Within ML-HSE06+D3, TbCuS<sub>2</sub> [P2<sub>1</sub>/c, No. 14] (remark: 4f levels left out) is found to have an estimated band gap of 2.18 eV.
amorphous Ga71Zn29 oxide was studied in ML-r2SCAN+rVV10 (remark: a learned potential made the glass), where its Young's modulus (Y) equals 104 GPa.
Within ML-HSE06, lithium thioantimonate [I-42m, No. 121] is found to have a high-frequency relative permittivity of 4.10.
Within ML-r2SCAN, an yttrium hexaboride(100) slab [Pm-3m, No. 221] is found to have a work function φ of 4.10 eV.
amorphous Si34Nb33W22B11 at 2.613 g/cm³ was studied in ML-r2SCAN+rVV10 (remark: a learned potential made the glass), where its Young's modulus (Y) equals 237 GPa.
a Ti<sub>3</sub>V(021) slab [Cmmm, No. 65] was studied in ML-r2SCAN, where its surface formation energy equals 2.01 J/m^2.
Antisite silver on the zinc sublattice in AgZn<sub>2</sub>GaSe<sub>4</sub> [I-42m, No. 121] was studied in ML-r2SCAN+rVV10 with HSE06 band edges (remark: further charges may be stable), where its acceptor level (0/1-) above E<sub>v</sub> equals 0.44 eV.
Within ML-r2SCAN, the (110) surface of MgAu4 [I4/m] is found to have a work function φ of 4.65 eV.
Within ML-DD-RSH-CAM, an arsenic vacancy in Be<sub>4</sub>Si<sub>2</sub>SnGeAs<sub>8</sub> [I-4, No. 82] (remark: further charges may be stable) is found to have a donor level (1+/0) above E<sub>v</sub> of 0.50 eV.
Zr<sub>2</sub>Sn<sub>3</sub>Si [Pmma, No. 51] was studied in ML-r2SCAN, where its formation energy per atom equals -0.41 eV/atom.
the a-Ga<sub>0.6</sub>Al<sub>0.4</sub>O<sub>1.5</sub>/4H-SiC interface was studied in ML-r2SCAN with hybrid band edges (remark: a learned potential made the glass; this method failed a lab check), where its conduction-edge offset (Ga<sub>0.6</sub>Al<sub>0.4</sub>O<sub>1.5</sub> relative to 4H-SiC) equals -0.46 eV.
InP0.625Sb0.375/In0.375Al0.5625Ga0.0625As0.75P0.25 on GaAs(110) was studied in ML-HSE06 + spin-orbit coupling (remark: this method failed a lab check), where its band offset CBM(In<sub>0.375</sub>Al<sub>0.5625</sub>Ga<sub>0.0625</sub>As<sub>0.75</sub>P<sub>0.25</sub>) − CBM(InP<sub>0.625</sub>Sb<sub>0.375</sub>) equals 0.62 eV.
LaNi<sub>2</sub>PN [P-3m1, No. 164] was studied in ML-PBEsol, where its bulk elastic modulus equals 168 GPa.
Sr2Pd2Bi [Immm] was studied in ML-r2SCAN (remark: without LO-TO splitting), where its highest Γ-point phonon frequency equals 151 cm^-1.
a Ta<sub>2</sub>AlC(0001)/BaCu<sub>4</sub>S<sub>3</sub>(010) junction was studied in ML-r2SCAN+rVV10 (remark: this method failed a lab check), where its W<sub>sep</sub> equals 1.99 J/m^2.
TiBe8Ge7As16 [I-4] was studied in ML-r2SCANh, where its estimated band gap equals 1.34 eV.
Co<sub>2</sub>TeWO<sub>8</sub> [P2<sub>1</sub>/m, No. 11] was studied in ML-HSE06, where its estimated band gap equals 3.06 eV.
Within ML-r2SCAN, Si<sub>0.53</sub>Mg<sub>0.29</sub>Sc<sub>0.18</sub>O<sub>0.91</sub>N<sub>0.47</sub> glass (remark: a learned potential made the glass) is found to have an estimated electronic band gap taking tail states into account of 3.18 eV.
Within ML-r2SCAN with HSE06 band edges, antisite gold on the silicon sublattice in BaAu<sub>2</sub>SiSe<sub>4</sub> [I222, No. 23] (in the growth that favours it most) (remark: further charges may be stable) is found to have a formation energy for E<sub>F</sub> in the middle of the band gap of 0.81 eV.
a Sb<sub>3</sub>Au<sub>3</sub>Se<sub>8</sub>S<sub>4</sub>(110) slab [P-1, No. 2] (from the bulk band edges) was studied in ML-HSE06, where its valence band maximum below the vacuum level equals 5.80 eV.
Within ML-r2SCAN+rVV10, a cubic C(111)/CuScS<sub>2</sub>(11-20) junction (remark: this method failed a lab check) is found to have a W<sub>sep</sub> of 2.40 J/m^2.
MgZnSi<sub>2</sub>P<sub>4</sub> [Pna2<sub>1</sub>, No. 33] was studied in ML-r2SCAN, where its m<sub>h</sub>* equals 0.66 mₑ.
Within ML-HSE06, Ni<sub>2</sub>MnV<sub>3</sub>(PO<sub>4</sub>)<sub>6</sub> [P1, No. 1] is found to have an estimated band gap of 1.68 eV.
Within ML-HSEsol, SrAc<sub>2</sub>Ta<sub>2</sub>O<sub>9</sub> [Cmc2<sub>1</sub>, No. 36] (remark: without LO-TO splitting) is found to have a highest Γ-point phonon frequency of 894 cm^-1.